Properties predicted by machine learning for materials that may not exist (not first-principles results)

| Crystal | Symmetry | Functional | Result |
|---|---|---|---|
| PdSe2Br6 | P-1 | ML-r2SCAN+rVV10 | valence-band hole effective mass 2.3 m_0 |
| As4 S4 Sc2 Te5 | Pbcn | ML-r2SCAN+rVV10 | valence-band hole effective mass 0.5 m_0 |
| Cr2 O9 Sr3 Ti1 | C2 | ML-r2SCAN+U | valence-band hole effective mass 4 m_0 |
| Na2IrOCl5 | Cm | ML-r2SCAN+rVV10 | valence-band hole effective mass 4 m_0 |
| Mg6GeO8 | Fm-3m | ML-r2SCAN | valence-band hole effective mass 3.2 m_0 |
| ordered Cs0.5Rb0.5SrP | P4mm | ML-r2SCAN+rVV10 | valence-band hole effective mass 1.7 m_0 |
| BiGaS3 | Ama2 | ML-r2SCAN+rVV10 | valence-band hole effective mass 1.2 m_0 |
| Cs1 H1 Se1 | Amm2 | ML-r2SCAN+rVV10 | valence-band hole effective mass 1.5 m_0 |
| As1 Cd1 F1 Sr1 | P4/nmm | ML-HSE06 with spin-orbit coupling where it matters, averaged at 300 K, over all directions | ⟨mh*⟩ (HSE06) 0.5 m_0 |
| C9H10N4O2 | P-1 | ML-r2SCAN+rVV10 | valence-band hole effective mass 8 m_0 |
| Ba3 Ni1 O5 Sr1 | P4/nmm | ML-r2SCAN+U | valence-band hole effective mass 2.1 m_0 |
| Ca4 O10 Ta3 | C2 | ML-r2SCAN+U | valence-band hole effective mass 1.7 m_0 |